Crystal, Method, Remark, Result
KSb0.25Nb0.75O3/AgNbO3 interface on a (001) SrZrO3 substrate, an ML model of a dielectric-dependent hybrid+SOC, this method failed a lab check, band offset VBM(KNb0.75Sb0.25O3) − VBM(AgNbO3) -0.63 eV
BaTi0.75Sn0.25O3/PbHfO3 interface on a (001) SrTi0.75Ge0.25O3 substrate, an ML model of a dielectric-dependent hybrid+SOC, this method failed a lab check, band offset VBM(BaSn0.25Ti0.75O3) − VBM(PbHfO3) -0.88 eV
PbGe0.75Zr0.25O3/PbTi0.5Hf0.5O3 interface on a (001) SrTiO3 substrate, an ML model of a dielectric-dependent hybrid+SOC, this method failed a lab check, band offset VBM(PbZr0.25Ge0.75O3) − VBM(PbHf0.5Ti0.5O3) -0.25 eV
KSb0.25Nb0.75O3/KNbO3 interface on a (001) PbHf0.25Ti0.75O3 substrate, an ML model of a dielectric-dependent hybrid+SOC, this method failed a lab check, band offset VBM(KNb0.75Sb0.25O3) − VBM(KNbO3) -0.24 eV